Output of a DFT surrogate for known or invented materials (not simulated directly):

* CsOH (Pnma, no. 62), nitrogen atom occupying an oxygen lattice site: ML-r2SCAN with HSE06 band edges (remark: further charges may be stable) (0/1-) thermodynamic transition level above the valence band edge 3.48 eV
* LaMnGe3 (P6_3/mmc, no. 194): ML-r2SCAN mean linear CTE at 300 K 16.4 ppm/K
* Sn(100) on top of ZrO2(110) (polar orthorhombic hafnia structure): ML-r2SCAN+rVV10 with HSE06 band edges n-type SBH 1.86 eV
* amorphous Si52Sc35Y8Al5 oxide: ML-r2SCAN (remark: a learned potential made the glass) predicted bandgap energy with band tails included 4.37 eV
* KBaP (F-43m, no. 216), paired K-on-Ba and Ba-on-K antisites, charge: 0: ML-r2SCAN formation energy of a close antisite pair 0.26 eV
* HfV4O12 (I4/mmm), (110) surface: ML-r2SCAN+rVV10 surface energy γ 0.62 J m⁻²
* TiCuHf2 (P4/mmm), (111) surface: ML-r2SCAN DFT-r2SCAN adsorption energy of atomic hydrogen -1.18 eV
* Bi2Te2Se(0001) deposited on HfO2(010) (Pbca): ML-r2SCAN+rVV10 (remark: this method failed a lab check) interfacial work of separation 0.38 J m⁻²
* CeScAlB6H27 (Cm, no. 8): ML-r2SCAN effective hole mass 33 m0
* amorphous SiO2/HfO2 stack with an oxide layer whose cations are 50% barium and 50% lanthanum at a combined areal density of 10.9×10¹⁴ cm⁻²: ML-r2SCAN (remark: a learned potential made the glass; this method failed a lab check; the HfO2 is largely crystalline) V_t shift -1.063 V
* AuAl2 contact to Si(110): ML-r2SCAN interfacial energy γ 1.07 J m⁻²
* Ba2TeSe (R-3m, no. 166): ML-r2SCAN+rVV10 (remark: without LO-TO splitting) highest Γ-point phonon frequency 132 cm^-1